Estimates, from a fitted model

Columns: ML-estimated forbidden gap [eV]; ML-estimated volume per atom [Å³ per atom]; ML-estimated characteristic Debye temperature [kelvins]; ML-estimated highest optical mode frequency [cm^-1]; ML-estimated total thermal conductivity [W/(m K)]
MgO₃Te: 4.31, 13.49, 380, 760, 2.33
InKO₆S₂: 4.82, 15.31, 280, 1100, 1.98
N₀.₉As₀.₁: 4.44, 16.19, 210, 2300, 2.85
GeRb₃S₁₁Ta₂: 2.22, 26.3, 190, 490, 0.86
Ga₂MgTe₄: 1.80, 31.2, 190, 260, 2.15
DyGd₂Nb₃O₁₂: 4.77, 12.66, 410, 820, 2.83
Nd4Eu2WS10: 1.26, 22.8, 270, 360, 1.02
CaMg₁.₄Sr₀.₆N₂: 2.80, 15.14, 530, 520, 4.38
Cu₇GeITe₅: 0.94, 23.3, 200, 240, 1.16
LiDy2CdAsS6: 2.33, 21.6, 260, 400, 0.99
Ga₂Se₀.₁Te₂.₉: 1.11, 30.8, 200, 250, 1.62
HfKRbS₃: 2.65, 28.7, 200, 370, 1.18
Cs₂PdBr₅.₉₄Cl₀.₀₆: 1.58, 33.4, 120, 260, 0.58
CuH₂C₂N₄: 2.87, 10.72, 280, 3400, 3.13
CuO₅SrY₂: 2.29, 13.20, 450, 690, 2.77
LiErS2O8: 7.69, 12.16, 410, 1200, 2.63
Se₀.₄₆Sn₀.₅₄O₂: 4.32, 14.28, 260, 870, 3.36
Fe₀.₁₇ZrSe₁.₉₅Te₀.₀₅: 0.36, 23.9, 230, 260, 1.76
Li2Cd2PdCl8: 2.55, 22.9, 200, 380, 0.94
RbSe₄SmSn: 1.89, 31.6, 160, 240, 0.79
As₁₄Na₂₆Si₃Zn₂: 1.34, 24.5, 270, 410, 1.13
Tl₀.₈In₀.₇₆Sn₀.₂₄Se₂: 1.73, 28.9, 150, 230, 0.427
Eu0.8Sr0.2Se: 2.08, 29.7, 230, 160, 2.11
CsHoGe₀.₁₅Si₀.₈₅S₄: 3.52, 26.6, 210, 550, 0.97